Estimates, from a fitted model

Columns: ML-estimated bandgap [eV]; ML-estimated bulk modulus [GPa]; ML-estimated formation enthalpy [eV per atom]; ML-estimated modulus of rigidity [GPa]
IrSb2.7Sn0.3 is 0.25 115 -0.39 63
AlAs0.13Sb0.87 (space group F-43m, no. 216) is 1.60 59 -0.30 32.2
Tm1.57In0.43O3 is 4.59 157 -3.51 69
Ag2SI6 is 1.74 15.8 -0.09 6.9
YbOBr0.96Cl0.04 is 3.29 46.7 -3.05 27.1
In2SiSe is 1.09 55 -0.30 23.4
BiIn2GaS4.2Te1.8 is 1.56 30.8 -0.58 17.0
Zr0.91Ti0.09S3 is 1.83 45.3 -1.57 26.1
NbHgSnSe4 is 0.86 36.0 -0.57 18.2
Ag1.9Rb0.1SiMgS4 is 3.12 58 -0.83 17.6
Ge12N15Ni is 3.08 174 -0.23 89
B3CaKS6 is 3.30 20.7 -1.04 11.5
ordered Ga0.5Al0.5Sb is 1.20 57 -0.25 31.8
Sr3Al2N4 is 2.95 101 -1.22 53
BiOBr0.77Cl0.23 is 2.79 46.0 -1.24 24.2
SiC6Y2H18Cl4 is 5.41 12.9 -0.57 7.4
BaSrSiSe4 is 3.18 31.9 -1.67 17.0
scandium(III) hydride (ScH3) is 2.38 89 -0.52 59
Ag3As0.9Sb0.1S3 is 2.05 28.3 -0.17 7.4
Sm15Ga8N25 is 2.30 145 -1.32 72
K2NaYI6 is 3.69 12.4 -1.63 6.2
B2Ge4O13Sr2 is 5.31 102 -2.48 52
In0.92Sr0.08Te is 0.62 31.1 -0.48 16.4
K2Pd(FBr2)2 is 1.62 17.1 -1.45 7.7
Al2Eu0.01Sr2.99O6 is 5.39 127 -3.34 64
SiAg2HgS4 is 2.20 58 -0.42 17.3
NaTcH6O7 is 3.75 22.9 -1.23 11.6
PrCd3As3 is 0.42 56 -0.57 28.7
Cd0.99Er0.01O is 2.49 148 -1.36 48.1
BiTeSe2F6 is 2.36 21.8 -1.69 11.7
Bi5Cu2K3Te10 is 0.38 29.3 -0.42 14.2
In2TlAgSe4 (space group I-4) is 1.26 35.5 -0.50 13.7